Values estimated by a neural network for real and hypothetical materials.

[ML-r²SCAN] monoclinic CaCuSi₂PPd₄ (space group C2/m): minimum plasma frequency = 3.1 eV
[ML-r²SCAN] tetragonal La₁₄NbNiSn₇Pd₄₄ (space group I-4m2): minimum plasma frequency = 1.7 eV
[ML-r²SCAN] tetragonal Mn₅P₄ (space group I4/m): minimum plasma frequency = 1.6 eV
[ML-r²SCAN] tetragonal Ba₂RhZn₃Si₄ (space group P-4m2): minimum plasma frequency = 2.7 eV
[ML-r²SCAN] tetragonal Cr₄Mg₂O (space group I4/mmm): minimum plasma frequency = 1.0 eV
[ML-r²SCAN] Sr3Pt3Sn (space group C2/m): minimum plasma frequency = 1.9 eV
[ML-r²SCAN] Ni2MoRh9 (space group P4/mmm): minimum plasma frequency = 4.2 eV
[ML-r²SCAN] tetragonal LaRuPtGe₂ (space group P4/nmm): minimum plasma frequency = 2.3 eV
[ML-r²SCAN+rVV10] monoclinic Y₅CdSe₅ (space group C2/m): minimum plasma frequency = 2.2 eV
[ML-r²SCAN] orthorhombic LaY₃Ir₂ (space group Pmc2₁): minimum plasma frequency = 1.9 eV
[ML-r²SCAN] orthorhombic Ta₃Ru₄Sn (space group Pmmm): minimum plasma frequency = 2.3 eV
[ML-r²SCAN] trigonal La₂Ti₉Ge₅Pt₆ (space group P-3m1): minimum plasma frequency = 1.1 eV
[ML-r²SCAN] PrPdGeSi (space group P-62m): minimum plasma frequency = 3.5 eV
[ML-r²SCAN] tetragonal Ta₃V₂CoRuPt₉ (space group P4/mmm): minimum plasma frequency = 2.1 eV
[ML-r²SCAN] orthorhombic YIr₂Ga₃ (space group Cmcm): minimum plasma frequency = 3.9 eV
[ML-r²SCAN] Ca8CuSc2 (space group C2/m): minimum plasma frequency = 1.6 eV
[ML-r²SCAN] monoclinic Zr₆RhAu₅ (space group C2/m): minimum plasma frequency = 2.9 eV
[ML-r²SCAN] tetragonal ZrCoPtGe₂ (space group I-4m2): minimum plasma frequency = 2.8 eV
[ML-r²SCAN] rhombohedral Sr₁₆Cr₃Ni₈Mo₆ (space group R3m): minimum plasma frequency = 0.8 eV
[ML-r²SCAN] trigonal ScCrAuN (space group P-3m1): minimum plasma frequency = 1.4 eV
[ML-r²SCAN] monoclinic La₃Al₆Ga₂Pd₄ (space group P2/m): minimum plasma frequency = 2.7 eV
[ML-r²SCAN] tetragonal SiAu₈ (space group I4/mmm): minimum plasma frequency = 5.8 eV
[ML-r²SCAN] orthorhombic BaLa₂YO₅ (space group Immm): minimum plasma frequency = 0.9 eV
[ML-r²SCAN+rVV10] rhombohedral Ga₇CuAg₄Ru₅ (space group R-3m): minimum plasma frequency = 2.8 eV